Estimated by a model fitted to DFT

formula & space group & case & functional & migration barrier [eV] \\
\hline
corundum Al$_{2}$O$_{3}$ & R$\bar{3}$c, #167 & Cr$_{i}$ migration, q = +2 & ML-estimated r²SCAN & 3.82 \\
ZnSe & - & Cr$_{i}$ migration, q = +2 & estimated HSE06 & 0.73 \\
Cu2O & Pn-3m & Co migration by the interstitial mechanism, cuprite, charge +2 & estimated r²SCAN & 0.56 \\
Si & - & Ta$_{i}$ migration, q = +2 & ML-predicted HSE06 & 2.38 \\
3C-SiC & F$\bar{4}$3m, #216 & Ca$_{i}$ migration, q = +2 & ML-r²SCAN & 2.21 \\
Sc2O3 & Ia-3 & Br migration by the interstitial mechanism, bixbyite, charge -1 & estimated r²SCAN & 1.69 \\